Estimates, from a fitted model

Columns: ML-estimated band gap [eV]; ML-estimated enthalpy of formation [eV/atom]; ML-estimated Debye characteristic temperature [kelvin]; ML-estimated volume per atom [Å³]
Sr0.04Eu0.96Cd2Sb2 (P-3m1), 0.51, -0.60, 181, 29.7
Cs4Sn(HgI4)3, 1.50, -0.9, 101, 45.1
TlLaS2, 2.46, -1.7, 195, 28.5
GePt0.39Pd0.61Se, 0.62, -0.56, 304, 18.47
BiOBr0.45I0.55, 1.83, -1.1, 157, 22.8
Tb1.99Ni0.01O3, 4.37, -3.9, 385, 15.27
NaVZnO4, 3.05, -2.2, 397, 13.36
Ge0.35Sn0.65Bi4Te7, 0.19, -0.21, 152, 32.8
Zn0.04Cd0.96Se (P6_3mc), 1.77, -0.74, 185, 27.9
Mn1.13B0.87O3, 1.87, -2.3, 592, 9.30
Ga0.8In0.2Na1.75Sb5.75S11, 1.74, -0.50, 206, 24.6
Mg5Au3O9F, 2.49, -1.9, 393, 11.61
CeRbS4, 2.09, -1.5, 228, 26.5
LaMg3Ta3O12, 4.49, -3.2, 459, 11.75
KP3(TeO6)2, 4.47, -2.0, 338, 14.10
Cs2Cd3Se4, 2.66, -1.0, 148, 31.8
Er(AlS2)3, 3.05, -1.6, 341, 20.8
LuHS (Fm-3m), 2.60, -1.6, 349, 14.63
C0.82As0.18O2, 5.51, -1.3, 274, 13.85
BaMgSnAs2, 0.66, -0.8, 245, 27.6
K2CdSnS4, 2.85, -1.0, 208, 26.1
K4MnBr6, 4.96, -1.8, 167, 33.0
Mg0.75Cd0.25Zn4S5, 3.60, -1.1, 332, 20.4
SnGeS3.68O0.32, 2.88, -0.56, 224, 25.0
K0.3Cs0.7Ce2CuSe4, 1.55, -1.8, 188, 28.9
Cs3Ru0.08Sb0.92O3, 1.79, -1.6, 153, 27.1
Nb1.94Ta0.06Cu3O8, 2.49, -1.9, 376, 12.22
Sr2V4(TeSe6)3, 1.04, -0.65, 179, 26.1
TaAgW2O7, 1.61, -2.1, 384, 11.92
YCuSnSe3, 1.19, -1.1, 219, 23.8
Pb2ZrRuO6, 0.98, -1.9, 317, 13.26
Se2As2O, 1.90, -0.47, 189, 23.0